Estimates, from a fitted model

# ML-estimated bandgap [eV]; ML-estimated average volume per atom [Å³/atom]; ML-estimated fusion temperature [K]; ML-estimated Debye temperature [kelvin]; ML-estimated room-temperature thermal conductivity [W/(m K)]
Tb$_4$Hf(SeO)$_4$, 1.31, 19.0, 2100, 286, 1.7
BiS$_{0.97}$O$_{0.03}$I, 1.54, 30, 810, 135, 0.70
AgTa3Te2O12, 3.65, 13.8, 1400, 311, 1.3
Nd2Si4O11, 6.74, 13.0, 1600, 479, 2.3
GaH6N3, 4.58, 9.2, 630, 425, 5.3
LaAgSe$_2$, 1.74, 26, 1500, 215, 0.9
Gd$_{3.23}$Y$_{0.77}$O$_6$, 5.53, 15.5, 2500, 389, 4.5
Ga$_4$C$_3$, 1.57, 12.7, 1400, 522, 10
La$_4$GaSbSe$_9$, 1.57, 27, 1500, 222, 0.63
Sr$_3$Hf$_2$Br$_2$N$_4$, 2.63, 19.4, 1800, 285, 2.4
SnS$_{1.73}$Se$_{0.27}$, 1.93, 23, 1000, 225, 2.9
In$_2$Te$_5$Ge$_2$, 0.73, 30, 790, 169, 0.62
Eu$_{1.95}$Ba$_{0.05}$Mo$_3$H$_2$Se$_2$O$_{17}$, 2.73, 13.4, 1000, 307, 2.0
Zn0.99Al0.01Sb0.01Te0.99, 2.23, 28, 1500, 224, 9
Ba$_3$PrNb$_3$O$_{12}$, 3.98, 14.6, 1800, 385, 1.0
BiSe$_2$, 0.72, 27, 930, 150, 1.1
KCa$_{0.04}$Pb$_{0.96}$B$_5$O$_9$, 3.11, 12.0, 1100, 389, 2.7
Mo0.7Si0.3Se2, 1.34, 22, 1300, 233, 6.6
FeH$_4$MoO$_6$ [#56], 2.34, 10.5, 760, 359, 1.9
CdGa$_7$AsSSe$_9$, 2.13, 24, 1300, 240, 1.9
Na2Hg(GeS3)2, 2.69, 24, 850, 203, 0.9
Ba$_4$S$_7$, 2.72, 29, 1400, 204, 1.6
EuSiTlS$_4$, 1.76, 25, 1100, 193, 1.0
KScSnS4, 2.09, 26, 1200, 242, 1.5